# Learned estimates of DFT results for known or invented materials

With ML-r2SCAN, we obtain for K2ZrSi3O9 in P63/m a bulk modulus K of 67 GPa.